Approximate values: calculated results with some random noise added.

Based on approximate hybrid DFT (HSE06), the binding energy E<sub>b</sub> (Fermi level at the conduction band minimum, positive = bound) for La on Ca's site next to interstitial H in CaF2 (Fm-3m) (remark: the host may rearrange around La_Ca–H_i(-2); the host may rearrange around La_Ca(-2); some electrons of La_Ca(-2) may be the host's own; a lower state of La_Ca(-2) may be missing) is estimated at about 0.17 eV.
Evaluating the binding energy E<sub>b</sub> ((P<sub>C</sub>-v<sub>C</sub>)<sup>-</sup> formed from P<sub>C</sub><sup>+</sup> + v<sub>C</sub><sup>2-</sup>, positive = bound) for a pair made of a missing carbon atom and phosphorus replacing carbon (v<sub>C</sub>–P<sub>C</sub>) in 4H-SiC with approximate hybrid DFT (HSE06) gives about 2.04 eV.
Entry for a pair made of lithium replacing beryllium and lithium replacing beryllium (Li<sub>Be</sub>–Li<sub>Be</sub>) in wurtzite BeO (P6<sub>3</sub>mc, hexagonal): approximate hybrid DFT (HSE06) binding energy E<sub>b</sub> (Fermi level at the conduction band minimum, positive = bound) = about -0.40 eV.
Our approximate hybrid DFT (HSE06) estimate of the binding energy E<sub>b</sub> (Fermi level in the middle of the gap, positive = bound) for a pair made of magnesium at a substitutional site and boron at a substitutional site (Mg<sub>C</sub>–B<sub>C</sub>) in cubic diamond (C) is 0.36 eV.
Modelling a pair made of a nitrogen interstitial and sulfur replacing carbon (N<sub>i</sub>–S<sub>C</sub>) in 4H-SiC (remark: N_i can rearrange into a lower defect) with approximate hybrid DFT (HSE06), one finds that the binding energy E<sub>b</sub> (Fermi level at the valence band maximum, positive = bound) is -1.59 eV.
